Estimated by a model fitted to DFT

CaSe(100) [Fm-3m] deposited on Hg<sub>3</sub>S<sub>2</sub>Cl<sub>2</sub>(100) [I2<sub>1</sub>3] / ML-predicted r2SCAN+rVV10 / work of separation 0.7 J/m²
AlSb(110) [F-43m] deposited on Sr<sub>3</sub>BiN(100) [Pm-3m] / ML-predicted r2SCAN+rVV10 / work of separation 1.2 J/m²
P63/mmc NiAs(10-10) on P-3m1 MgI2(0001) / ML-predicted r2SCAN+rVV10 (remark: this method failed a lab check: work of separation) / work of separation 0.2 J/m²
P-62m TaN(10-10) on Pnma PtGe(011) / ML-predicted r2SCAN+rVV10 / work of separation 2.8 J/m²
PdAs<sub>2</sub>(111) [Pa-3] deposited on TlBiS<sub>2</sub>(0001) [R-3m] / ML-predicted r2SCAN+rVV10 (remark: this method failed a lab check: work of separation) / work of separation 0.6 J/m²
V(110) on top of TiSi<sub>2</sub>(010) (C54 type) / ML-predicted r2SCAN+rVV10 (remark: this method has passed no lab check, and failed one on pairs that react) / work of separation 4.4 J/m²
Pb(111) on top of lithiophosphate-structured Li<sub>3</sub>PO<sub>4</sub>(010) / ML-predicted r2SCAN+rVV10 (remark: this method failed a lab check: a work of adhesion's change between two substrates) / work of separation 0.3 J/m²
Sr<sub>2</sub>Nb<sub>5</sub>O<sub>9</sub>(001) [P4/mmm] deposited on Co<sub>2</sub>FeGa(100) [Fm-3m] / ML-predicted r2SCAN+rVV10 / work of separation 2.6 J/m²
Zr(10-10) [P6<sub>3</sub>/mmc] deposited on YB<sub>12</sub>(110) [Fm-3m] / ML-predicted r2SCAN+rVV10 / work of separation 5.2 J/m²
IrGe<sub>4</sub>(10-11) [P3<sub>1</sub>21] deposited on Ag<sub>3</sub>Sn(001) [Pmmn] / ML-predicted r2SCAN+rVV10 / work of separation 1.4 J/m²
TiAl<sub>3</sub>(101) [I4/mmm] deposited on NaMgF<sub>3</sub>(001) [Pnma] / ML-predicted r2SCAN+rVV10 (remark: this method failed a lab check: work of separation) / work of separation 0.7 J/m²
Bi<sub>2</sub>Ir<sub>2</sub>O<sub>7</sub>(100) [Fd-3m] deposited on LuNbO<sub>4</sub>(010) [C2/c] / ML-predicted r2SCAN+rVV10 (remark: this method failed a lab check: work of separation) / work of separation 1 J/m²
Au(111) [Fm-3m] deposited on LaYO<sub>3</sub>(110) [Pnma] / ML-predicted r2SCAN+rVV10 (remark: this method failed a lab check: work of separation) / work of separation 0.9 J/m²
YSi<sub>2</sub>(10-11) [P6/mmm] deposited on Hf<sub>5</sub>Si<sub>3</sub>(10-10) [P6<sub>3</sub>/mcm] / ML-predicted r2SCAN+rVV10 / work of separation 3 J/m²
Mo<sub>2</sub>N(001) [I4<sub>1</sub>/amd] deposited on Al(100) [Fm-3m] / ML-predicted r2SCAN+rVV10 / work of separation 2.8 J/m²
Cu(001) on Ta2O5(110) (B-type pentoxide structure) / ML-predicted r2SCAN+rVV10 (remark: this method failed a lab check: a work of adhesion's change between two substrates) / work of separation 1.1 J/m²